Among its properties, NaMgP has an ML-estimated band gap of 1.8 eV.
Among its properties, niobium diphosphide (NbP2) (space group #12) has an ML-estimated enthalpy of formation ΔH_f of -0.88 eV atom⁻¹.
Among its properties, CeB2Sn2 (P4/mbm) has an ML-estimated lattice constant c of 6.5 ångströms.
Among its properties, K2ReH3Cl9Br3 has an ML-estimated band gap of 2.0 eV.
Among its properties, RbI0.9Ti0.1 has an ML-estimated C_44 of 4.05 GPa.
Among its properties, K6WAs3O has an ML-estimated thermal conductivity λ of 0.0089 W/(cm K).
Among its properties, Eu4MgSiO9 has an ML-estimated band gap of 2.7 eV.
Among its properties, Pb0.94Mg0.06Se has an ML-estimated band gap of 0.09 eV.
Among its properties, SiP2Se6 has an ML-estimated melting point of 686 K.
Among its properties, La4Ge3Se6O6 has an ML-estimated band gap of 3.2 eV.
Among its properties, K3PrBr6 has an ML-estimated melting point of 975 K.
Among its properties, V2.9Co0.1Si has an ML-estimated bulk modulus of 180 GPa.
Among its properties, AgGa0.75Al0.25GeTe4 has an ML-estimated band gap of 0.75 eV.
Among its properties, RbSbZnTe3 has an ML-estimated band gap of 1.0 eV.
Among its properties, NbAlB has an ML-estimated Young's modulus of 268 GPa.
Among its properties, NH4Pr(SSi4)2 has an ML-estimated enthalpy of formation ΔH_f of -0.27 eV atom⁻¹.